Machine-learning estimates, not calculations

Within ML-estimated HSE06, P on O's site next to Si on Zr's site in monoclinic ZrO2 (space group P21/c) (remark: shallow levels aren't counted) is found to have a transition level above valence band (+5/+3) of 2.18 eV.
Ag on Al's site next to Hf on Al's site in theta-Al2O3 (space group C2/m) was studied in ML-predicted HSE06, where its binding energy (positive if they attract) (Fermi level at the valence band's top) equals -0.14 eV.
Within estimated HSE06, As on Si's site next to Se on Si's site in 4H-SiC (space group P63mc) is found to have a binding energy (positive if they attract) (As_Si(+1) + Se_Si(+2) → As_Si–Se_Si(+3)) of -0.94 eV.
Migration of the Cu$_\text{La}$–V$_\text{La}$ pair in hexagonal La$_2$O$_3$ (space group P$\bar{3}$m1, #164) (-4 charge state) was studied in estimated HSE06, where its migration barrier equals 1.58 eV.
An indium-for-gallium substitution neighboring a carbon-for-gallium substitution (In$_\text{Ga}$–C$_\text{Ga}$) in beta-Ga$_2$O$_3$ was studied in ML-estimated HSE06, where its binding energy (positive if they attract) (between neutral defects) equals 0.21 eV.
A sodium-for-silicon substitution neighboring a nitrogen antisite on the oxygen site (Na$_\text{Si}$–N$_\text{O}$) in sinoite (Si$_2$N$_2$O) was studied in ML-estimated HSE06, where its binding energy (positive if they attract) (N_O(0) + Na_Si(+1) → N_O–Na_Si(+1)) equals 2.55 eV.
A hafnium-for-gallium substitution neighboring a copper-for-gallium substitution (Hf$_\text{Ga}$–Cu$_\text{Ga}$) in wurtzite GaN (space group P6$_3$mc, #186) was studied in ML-predicted HSE06, where its binding energy (positive if they attract) (between neutral defects) equals 3.12 eV.
Within ML-estimated HSE06, As on Ga's site next to Nb on Ga's site in zinc-blende GaAs (space group F-43m) is found to have a binding energy (positive if they attract) (As_Ga(+1) + Nb_Ga(0) → As_Ga–Nb_Ga(+1)) of 0.27 eV.
Interstitial iron neighboring a niobium-for-aluminum substitution (Fe$_\text{i}$–Nb$_\text{Al}$) in B3 AlAs was studied in estimated HSE06, where its binding energy (positive if they attract) (between neutral defects) equals 0.48 eV.
Migration of the Cd$_\text{Y}$–V$_\text{Y}$ pair in bixbyite Y$_2$O$_3$ (space group Ia$\bar{3}$, #206) (-4 charge state) was studied in estimated HSE06, where its migration barrier equals 2.38 eV.
An antimony-for-boron substitution neighboring a boron antisite on the nitrogen site (Sb$_\text{B}$–B$_\text{N}$) in hexagonal BN was studied in ML-estimated HSE06, where its binding energy (positive if they attract) (B_N(-2) + Sb_B(0) → B_N–Sb_B(-2)) equals 2.52 eV.
Interstitial manganese neighboring a zirconium-for-hafnium substitution (Mn$_\text{i}$–Zr$_\text{Hf}$) in ferroelectric orthorhombic HfO$_2$ was studied in ML-predicted HSE06, where its binding energy (positive if they attract) (Zr_Hf(0) + Mn_i(+3) → Zr_Hf–Mn_i(+3)) equals 0.07 eV.